Surrogate-model predictions

| crystal | theory | work of separation [J/m2] |
|---|---|---|
| TbHg(100) with a LaRu2(110) overlayer | ML-estimated r2SCAN+rVV10 | 3.57 |
| Fd-3m Fe3O4(111) on Fm-3m Th(111) | ML-estimated r2SCAN+rVV10 | 2.75 |